silver copper sulfide AgCu8S6 (#140) / ML-DFT (r2SCAN) / reflectance at a wavelength of 633 nm: 19.5 %